Estimated by a model fitted to DFT

zinc-blende GaAs, Mg_Ga-Cr_i pair by ML-HSE06 => binding energy (positive if they attract) (Fermi level at mid-gap) 0.54 eV
monoclinic HfO2, Re_Hf-V_Hf complex by ML-HSE06 => binding energy (attraction positive) for Re_Hf(+3) + v_Hf(0) → Re_Hf–v_Hf(+3) -0.13 eV
α-quartz SiO2 [P3221], C substituting for O in the first coordination shell of substitutional Y on the Si site by ML-predicted HSE06 (remark: shallow levels aren't counted) => energy of the +3/+1 transition above the valence band top 1.64 eV
La2O3, Cd_La-V_La pair, q = -4, hexagonal by estimated r2SCAN => diffusion barrier 1.46 eV
h-BN, 1NN complex of N at a site normally held by B with the N vacancy by ML-estimated HSE06 => fixed-charge binding energy (q = -2) 3.25 eV
Al2O3 [C2/m], Fe migration by the vacancy mechanism, θ-phase, on Al's site, paired with a vacancy of Al, charge -2 by ML-HSE06 => rate-limiting migration barrier 2.81 eV
3C-SiC, B_Si substitutional defect and F occupying one C site side by side by ML-estimated HSE06 (remark: shallow levels aren't counted) => +1/0 ionization level above the VBM 1.76 eV
Ge [Fd-3m], Au migration by the interstitial mechanism, diamond-cubic, charge +1 by ML-estimated r2SCAN => kinetic barrier to long-range diffusion 0.17 eV
wurtzite ZnO, S on O's site next to interstitial C by estimated HSE06 (remark: shallow levels aren't counted) => +2/+1 thermodynamic level (from VBM) 1.24 eV
molybdenite (MoS2) [P63/mmc], 1NN complex of Cl at an interstitial site with an empty Mo lattice site by ML-HSE06 => stabilization energy of the pair in v_Mo(-1) + Cl_i(+1) → v_Mo–Cl_i(0) 2.1 eV
Y3Al5O12, interstitial Ta atom, q = +5, garnet by ML-predicted r2SCAN => migration energy 1.81 eV
ZnTe [F-43m], migration of interstitial Ta, zinc-blende, charge +2 by ML-HSE06 => migration energy 1.23 eV